These calculated values have been blurred a little, so none is exact

cubic gallium monoarsenide, silicon substituting for arsenic paired with boron substituting for gallium by approximate HSE06 (remark: B_Ga–Si_As(-1) can rearrange into a lower defect) -> E_bind (energy released on pairing) for neutral defects 0.2 eV
HfSiO4 in I41/amd, La on Hf's site next to Ti on Hf's site by approximate HSE06 -> E_bind (energy released on pairing) for Fermi level at the conduction band minimum -0.69 eV
HfZrO4 (hafnium zirconate) in No. 7, lanthanum substituting for zirconium paired with carbon substituting for oxygen, ordered alloy structure by approximate HSE06 -> E_bind (energy released on pairing) for (C_{O}-La_{Zr})′ formed from C_{O}^{×} + La_{Zr}′ 0.55 eV
rutile TiO2 in P42/mnm, Al on Ti's site next to F on O's site by approximate HSE06 (remark: sensitive to the host's soft mode) -> E_bind (energy released on pairing) for (Al_{Ti}-F_{O})^{•} formed from Al_{Ti}^{×} + F_{O}^{•} 0.29 eV
alpha-Al2O3 in R-3c, C on Al's site next to Ca on Al's site by approximate HSE06 (remark: C_Al–Ca_Al(-4) has rearranged away from the named sites; the host may rearrange around C_Al–Ca_Al(-4); C_Al–Ca_Al(-4) may not be converged; the host may rearrange around C_Al(-3)) -> E_bind (energy released on pairing) for (C_{Al}-Ca_{Al})′′′′ formed from C_{Al}′′′ + Ca_{Al}′ -0.45 eV
β-gallia, lithium in an interstitial position paired with lithium substituting for gallium by approximate HSE06 -> E_bind (energy released on pairing) for (Li_{Ga}-Li_{i})^{•} formed from Li_{Ga}^{×} + Li_{i}^{•} 0.83 eV
monoclinic hafnium dioxide, silicon substituting for hafnium paired with aluminum substituting for hafnium by approximate HSE06 (remark: some electrons of Al_Hf–Si_Hf(-3) may be the host's own; some electrons of Si_Hf(-2) may be the host's own) -> E_bind (energy released on pairing) for (Al_{Hf}-Si_{Hf})′′′ formed from Al_{Hf}′ + Si_{Hf}′′ -0.37 eV
InGaZnO4 in P2/m, Sn on Ga's site next to interstitial F, an ordered alloy by approximate HSE06 (remark: F_i can rearrange into a lower defect) -> E_bind (energy released on pairing) for Fermi level in the middle of the gap 0.94 eV